Within ML-HSE06 with spin–orbit coupling, the In<sub>0.75</sub>Al<sub>0.25</sub>As–Al<sub>0.0625</sub>Ga<sub>0.9375</sub>Sb heterointerface, strained to In<sub>0.25</sub>Al<sub>0.75</sub>Sb (001) (remark: this method failed a lab check) is found to have a hole barrier from the first layer into the second of -0.51 eV.
the MgS<sub>0.5</sub>Se<sub>0.5</sub>–In<sub>0.4375</sub>Ga<sub>0.5625</sub>P heterointerface, strained to Ge (110) was studied in ML-HSE06 with spin–orbit coupling (remark: this method failed a lab check), where its hole barrier from the first layer into the second equals -1.61 eV.